Estimated by a model fitted to DFT

P-1 Bi4O7(100) on R-3m CdCl2(0001) by surrogate r2SCAN+rVV10 → ideal work of separation 0.19 J/m^2
β-ZrMo₂O₈(20-1) on top of rocksaline MgMoN₂(0001) by surrogate r2SCAN+rVV10 → ideal work of separation 2.01 J/m^2
α-Mg₃Sb₂(0001) on top of α-B₆O(0001) by surrogate r2SCAN+rVV10 → ideal work of separation 1.46 J/m^2
trigonal GeO₂(10-10) on top of cubic MgAl₂O₄(111) by surrogate r2SCAN+rVV10 → ideal work of separation 2.68 J/m^2
CuZn(110)–Hf-terminated HfB₂(0001) interface by surrogate r2SCAN+rVV10 (remark: this method has passed no lab check, and failed one on pairs that react) → ideal work of separation 3.82 J/m^2
cubic AuZn(100) on top of orthorhombic CaBr₂(100) by surrogate r2SCAN+rVV10 (remark: this method failed a lab check: work of separation) → ideal work of separation 0.38 J/m^2
orthorhombic HfSi₂(021) on top of trigonal La₂O₂S(0001) by surrogate r2SCAN+rVV10 (remark: this method failed a lab check: work of separation) → ideal work of separation 1 J/m^2
cubic K₂SiF₆(111) on top of hexagonal AlN(11-20) by surrogate r2SCAN+rVV10 → ideal work of separation 0.45 J/m^2
orthorhombic Cr₃C₂(001) on top of chalcopyrite CuAlTe₂(001) by surrogate r2SCAN+rVV10 (remark: this method failed a lab check: work of separation) → ideal work of separation 2.05 J/m^2
rock-salt LiI(110) on top of hexagonal LaSeF(0001) by surrogate r2SCAN+rVV10 → ideal work of separation 0.55 J/m^2
I4/mcm Mo2B(001) on Pm-3m RuAl(100) by surrogate r2SCAN+rVV10 → ideal work of separation 6.28 J/m^2
monoclinic NbAs₂(001) on top of cubic Cu₃TaSe₄(110) by surrogate r2SCAN+rVV10 (remark: this method failed a lab check: work of separation) → ideal work of separation 1.14 J/m^2
hexagonal NbAu₂(11-20) on top of cubic CaSe(100) by surrogate r2SCAN+rVV10 (remark: this method failed a lab check: work of separation) → ideal work of separation 1.3 J/m^2
orthorhombic ZrSi(001) on top of tetragonal Sr₄P₂O(101) by surrogate r2SCAN+rVV10 (remark: this method failed a lab check: work of separation) → ideal work of separation 1.2 J/m^2
tetragonal AgLaOS(001) on top of tetragonal PrOI(001) by surrogate r2SCAN+rVV10 → ideal work of separation 0.51 J/m^2
P63/mmc Tc(10-10) on Fd-3m LaNi2(100) by surrogate r2SCAN+rVV10 → ideal work of separation 3.49 J/m^2